Output of a DFT surrogate for known or invented materials (not simulated directly):

According to ML-r2SCAN, Al2Ti2O7(111) surface (C2/m) (from the bulk band edges) has an ionization energy of 7.45 eV.
At the ML-r2SCAN level, CaInO(BO3) (P-1) shows an effective hole mass of 5.7 m₀.
At the ML-r2SCAN with HSE06 band edges level, H_i in MgSO4 (Cmcm) (in the growth limit that most favours this defect) (remark: further charges may be stable) shows a midgap formation energy of 2.08 eV.
At the ML-r2SCAN+rVV10 level, C6H10N4O8S2Sr (P-1) shows a ΔH_f of -0.80 eV/atom.
According to ML-HSE06+SOC, the junction between In0.625Al0.375As and AlAs0.125Sb0.875, pseudomorphic on In0.625Al0.375As(001) (remark: this method failed a lab check) has an electron barrier from In0.625Al0.375As into AlAs0.125Sb0.875 of 0.65 eV.
According to ML-r2SCAN, Ni2Pd9Cu (P4/mmm) has a bare plasma frequency ω_pl of 5.31 eV.
According to ML-r2SCAN+rVV10, amorphous La28Al43In29 (remark: a learned potential made the glass) has a density of 5.35 g/cm^3.
According to ML-r2SCAN+U on a learned potential's paths, V_Ca migration in Ca7NiO8 (P4/mmm) (ion charge: 2, path: the easiest) has a migration energy ΔE_m of 1.72 eV.
According to ML-r2SCANh, BiAl3O6 (C2) (remark: without LO-TO splitting) has a highest Γ-point phonon frequency of 893 cm^-1.
According to ML-r2SCAN, quasi-harmonic to first order, Be15V6In16Co6Pt15 (Fm-3m) has a mean linear thermal expansion coefficient at 300 K from r2SCAN of 10.9 ppm/K.
At the ML model of a learned potential level, Sr0.72Si0.28OxNy glass (N/(N+O) = 0.34) shows a density of 4.10 g/cm^3.
At the ML model of a dielectric-dependent hybrid+SOC level, the junction between NaSbO3 and Ba0.5Ca0.5HfO3, pseudomorphic on KTaO3(001) (remark: this method failed a lab check) shows a hole barrier from NaSbO3 into Ba0.5Ca0.5HfO3 of -0.28 eV.